Estimates for ideal, clean interfaces

crystal  functional  remark  work of separation W_sep [J/m^2]
I4/mcm Cr5B3(001) on F-43m BeSe(110)  ML-estimated r2SCAN+rVV10  this method failed a lab check: work of separation  2.58